Machine-learning estimates, not calculations

formula  theory  remark  result
MoP(101̄1)/HgIn(101̄4) stack  estimated r²SCAN+rVV10  -  interface separation energy 2.2 J/m2
α-cristobalite-structured SiO₂(101) covered by Na(110)  estimated r²SCAN+rVV10  this method failed a lab check: a work of adhesion's change between two substrates  work of interfacial separation per unit area 0.3 J/m2
Au(100)/Cu₂SiS₃(010) stack  estimated r²SCAN+rVV10  this method failed a lab check: work of separation  interface separation energy 1.1 J/m2
ZrB₂(101̄1)/Ir(110) stack  estimated r²SCAN+rVV10  -  interface separation energy 5 J/m2
α-W(100)/Sn(110) stack  estimated r²SCAN+rVV10  -  interface separation energy 3.5 J/m2
Fm-3m HfN(100) on Pa-3 ZnSe2(100)  estimated r²SCAN+rVV10  this method failed a lab check: work of separation  interface separation energy 2.3 J/m2
In(101)/Ba₃SnO(111) stack  estimated r²SCAN+rVV10  -  interface separation energy 1.4 J/m2
Na(110) on BaO(110) (rock salt structure)  estimated r²SCAN+rVV10  this method failed a lab check: a work of adhesion's change between two substrates  work of interfacial separation per unit area 0.6 J/m2
WTe₂(001)/Ba₂SnO₄(001) stack  estimated r²SCAN+rVV10  this method failed a lab check: work of separation  interface separation energy 0.4 J/m2
MnGa(001)/Na₃OCl(100) stack  estimated r²SCAN+rVV10  this method failed a lab check: work of separation  interface separation energy 1.7 J/m2
P63/mmc RhTe(10-10) on Cmcm NiB(010)  estimated r²SCAN+rVV10  -  interface separation energy 1.2 J/m2
SrBiO₃(010)/TiS₃(001) stack  estimated r²SCAN+rVV10  -  interface separation energy 0.9 J/m2